Estimated by a model fitted to DFT

formula & symmetry & case & method & remark & result \\
\hline
GaSb & - & scandium diffusing interstitially, 1+ charge state & surrogate HSE06 & - & migration barrier 1.28 eV \\
C & Fd-3m & Be on C's site next to interstitial Be & estimated HSE06 & - & pairing energy for neutral pair from neutral constituents (energy released on pairing) 5.89 eV \\
SiO2 & P3221 & S migration by the interstitial mechanism, α-quartz, charge +1 & ML-predicted HSE06 & - & migration barrier 0.82 eV \\
Si & - & beryllium interstitial next to tantalum at a substitutional site (Beᵢ–Ta_Si) & ML-HSE06 & - & pairing energy for p-type limit, EF = Ev (energy released on pairing) -0.46 eV \\
InP & - & fluorine interstitial next to substitutional sulfur on the phosphorus site (Fᵢ–S_P) & ML-predicted HSE06 & - & pairing energy for neutral pair from neutral constituents (energy released on pairing) 1.6 eV \\
monoclinic Ga₂O₃ & - & copper interstitial next to substitutional sulfur on the oxygen site (Cuᵢ–S_O) & estimated HSE06 & shallow levels aren't counted & transition level (+/-) above Ev 4.13 eV \\
sapphire (Al₂O₃) & - & sodium interstitial next to substitutional carbon on the oxygen site (Naᵢ–C_O) & ML-HSE06 & - & pairing energy for C_O[0] + Naᵢ[+] ⇌ (C_O-Naᵢ)[+] (energy released on pairing) 0.4 eV \\
bixbyite In2O3 & Ia-3 & C on In's site next to interstitial Cr & ML-predicted HSE06 & shallow levels aren't counted & triple donor level (3+/2+) above Ev 1.83 eV \\
Si2N2O & Cmc21 & S migration by the vacancy mechanism, orthorhombic, on N's site, paired with a vacancy of N, charge 0 & ML-predicted r²SCAN & - & migration barrier 4.68 eV \\
bulk 2H-MoS₂ & - & silicon diffusing interstitially, 4+ charge state & ML-HSE06 & - & migration barrier 1.66 eV \\
monoclinic HfO2 & P21/c & P on Hf's site next to Se on O's site & ML-predicted HSE06 & - & pairing energy for EF = Ev + Eg/2 (energy released on pairing) 1.67 eV \\
Ge & - & vanadium at a substitutional site next to sulfur at a substitutional site & ML-HSE06 & shallow levels aren't counted & donor level (+/0) above Ev 0.54 eV \\